Predictions of a model fitted to DFT for real and hypothetical materials

[ML-r2SCAN] amorphous Ni₅₃Ta₂₇Zr₁₆P₄ alloy (remark: a learned potential made the glass): energy of formation from the elements = -0.25 eV atom⁻¹
[ML-r²SCAN+rVV10] a-Te₉₁S₉ (remark: a learned potential made the glass): energy of formation from the elements = 0.13 eV atom⁻¹
[ML-r²SCAN+rVV10] a-Ti₂₈As₃₄Te₂₂Se₁₆ (remark: a learned potential made the glass): energy of formation from the elements = -0.47 eV atom⁻¹
[ML-r²SCAN+rVV10] amorphous Zn78Sb22 oxide (remark: a learned potential made the glass): energy of formation from the elements = -1.59 eV atom⁻¹
[ML-r²SCAN+rVV10] a-Si₀.₅₇Zr₀.₃₆P₀.₀₇O₀.₈₇₃N₀.₇₇₄ (remark: a learned potential made the glass): energy of formation from the elements = -2.21 eV atom⁻¹
[ML-r²SCAN+rVV10] a-Si₀.₆Y₀.₄O₀.₇₃₇N₀.₇₀₈ (remark: a learned potential made the glass): energy of formation from the elements = -2.38 eV atom⁻¹
[ML-r²SCAN+rVV10] amorphous Hf84Al8Zr8 oxide (remark: a learned potential made the glass): energy of formation from the elements = -3.70 eV atom⁻¹
[ML-r²SCAN+rVV10] a-Hf₀.₇₄La₀.₂₆O₁.₅₇₈N₀.₁₉₅ (remark: a learned potential made the glass): energy of formation from the elements = -3.52 eV atom⁻¹
[ML-r²SCAN+rVV10] a-(HfO₂)₀.₅₂₉(GeO₂)₀.₃₂₂(Ta₂O₅)₀.₁₄₉ (remark: a learned potential made the glass): energy of formation from the elements = -2.96 eV atom⁻¹
[ML-r²SCAN+rVV10] a-Ge₁₅Te₂₂Se₁₉S₄₄ (remark: a learned potential made the glass): energy of formation from the elements = -0.05 eV atom⁻¹
[ML-r²SCAN+rVV10] a-(SiO₂)₀.₅₉(BaO)₀.₂₅(ZrO₂)₀.₁₁(HfO₂)₀.₀₅ (remark: a learned potential made the glass): energy of formation from the elements = -3.22 eV atom⁻¹
[ML-r²SCAN+rVV10] a-Fe₁₇N₃₃Se₁₀H₄₀ (mass density 1.727 g cm⁻³) (remark: a learned potential made the glass): energy of formation from the elements = -0.25 eV atom⁻¹